Surrogate-model predictions

Nb$_3$Au(110) on Pt$_3$Ge$_2$(100)
functional: ML-predicted r2SCAN+rVV10
work per unit area to separate the interface into two free surfaces: 4.5 J m-2

Pa-3 PdAs2(110) on Pm-3m UO3(110)
functional: ML-predicted r2SCAN+rVV10
remark: this method failed a lab check: work of separation
work per unit area to separate the interface into two free surfaces: 1 J m-2

TaB(001) on Ag$_2$F(10$\bar{1}$0)
functional: ML-predicted r2SCAN+rVV10
work per unit area to separate the interface into two free surfaces: 3.1 J m-2

Na$_2$S(111) on hexagonal BN(0001)
functional: ML-predicted r2SCAN+rVV10
work per unit area to separate the interface into two free surfaces: 0.3 J m-2

PtSi(100) on cubic CdS(110)
functional: ML-predicted r2SCAN+rVV10
remark: this method failed a lab check: work of separation
work per unit area to separate the interface into two free surfaces: 1.7 J m-2

ZrW$_2$(110) on YAlO$_3$(100)
functional: ML-predicted r2SCAN+rVV10
remark: this method failed a lab check: work of separation
work per unit area to separate the interface into two free surfaces: 2.5 J m-2

Li(110) on Ca$_3$VN$_3$(010)
functional: ML-predicted r2SCAN+rVV10
remark: this method failed a lab check: work of separation
work per unit area to separate the interface into two free surfaces: 0.9 J m-2

YbPd(110) on TiAlN$_2$(001) [rock salt (100)]
functional: ML-predicted r2SCAN+rVV10
work per unit area to separate the interface into two free surfaces: 1.8 J m-2

tetragonal PbTiO$_3$(210) on RbNdS$_2$(10$\bar{1}$4)
functional: ML-predicted r2SCAN+rVV10
work per unit area to separate the interface into two free surfaces: 1.3 J m-2

fcc Co(100) on CoSi(110)
functional: ML-predicted r2SCAN+rVV10
work per unit area to separate the interface into two free surfaces: 3.9 J m-2

Fm-3m CeO2(110) on Fm-3m ThO2(110)
functional: ML-predicted r2SCAN+rVV10
work per unit area to separate the interface into two free surfaces: 2.7 J m-2

Nb$_5$Te$_4$(110) on HfSe$_2$(0001)
functional: ML-predicted r2SCAN+rVV10
remark: this method failed a lab check: work of separation
work per unit area to separate the interface into two free surfaces: 0.3 J m-2

Sr$_2$PdO$_3$(001) on ThO$_2$(110)
functional: ML-predicted r2SCAN+rVV10
work per unit area to separate the interface into two free surfaces: 1.5 J m-2

MoSi$_2$(101) on NiAs(10$\bar{1}$0)
functional: ML-predicted r2SCAN+rVV10
work per unit area to separate the interface into two free surfaces: 2.2 J m-2

Yb(111) on Ag$_2$MoO$_4$(111)
functional: ML-predicted r2SCAN+rVV10
remark: this method failed a lab check: work of separation
work per unit area to separate the interface into two free surfaces: 2.4 J m-2

Lu(0001) on AgAlTe$_2$(110)
functional: ML-predicted r2SCAN+rVV10
remark: this method failed a lab check: work of separation
work per unit area to separate the interface into two free surfaces: 2 J m-2

P21/m MoTe2(001) on Pnma IrSi(010)
functional: ML-predicted r2SCAN+rVV10
work per unit area to separate the interface into two free surfaces: 1.3 J m-2

Pm-3m CuAu3(111) on Pm-3m RuAl(111)
functional: ML-predicted r2SCAN+rVV10
work per unit area to separate the interface into two free surfaces: 3.3 J m-2

R-3m KErTe2(10-14) on Cmc21 Si2N2O(010)
functional: ML-predicted r2SCAN+rVV10
work per unit area to separate the interface into two free surfaces: 1.6 J m-2

WP$_2$(021) on Ru$_7$B$_3$(10$\bar{1}$0)
functional: ML-predicted r2SCAN+rVV10
work per unit area to separate the interface into two free surfaces: 4.2 J m-2

Ta$_2$Ni(101) on InI(010)
functional: ML-predicted r2SCAN+rVV10
remark: this method failed a lab check: work of separation
work per unit area to separate the interface into two free surfaces: 2.2 J m-2

Sr$_2$SnS$_4$(010) on Sr$_3$SiO(100)
functional: ML-predicted r2SCAN+rVV10
work per unit area to separate the interface into two free surfaces: 1.5 J m-2

K(110) bonded to Nb$_2$C(0001)
functional: ML-predicted r2SCAN+rVV10
remark: this method has passed no lab check, and failed one on pairs that react
reversible work per unit area to separate the interface into two free surfaces: 1 J m-2

NaNO$_3$(10$\bar{1}$4) on InBO$_3$(10$\bar{1}$4)
functional: ML-predicted r2SCAN+rVV10
work per unit area to separate the interface into two free surfaces: 0.8 J m-2